Surrogate-model predictions

compound & space group & case & functional & remark & result \\
\hline
rutile SnO2 & P42/mnm & defect pair of Re incorporated on the Sn sublattice and Ti incorporated on the Sn sublattice & estimated HSE06 & shallow levels aren't counted & transition level above valence band (+2/+1) 2.32 eV \\
InGaZnO4 & P2/m & defect pair of La incorporated on the Ga sublattice and interstitial F, ordered alloy & ML-estimated HSE06 & shallow levels aren't counted & transition level below conduction band (+1/0) 2.4 eV \\